Estimates for ideal, clean interfaces

formula  functional  remark  work of separation [J/m²]
MnAs(10-10) covered by CoPt(101)  surrogate r2SCAN+rVV10  -  2.4
ZrPtGe(100) covered by ScSi(010)  surrogate r2SCAN+rVV10  -  3.07
P-3m1 PtSe2(0001) on P213 RuSi(100)  surrogate r2SCAN+rVV10  this method failed a lab check: work of separation  1.28
cubic ZrO2(110) covered by Mo3Si(100)  surrogate r2SCAN+rVV10  this method failed a lab check: work of separation  1.75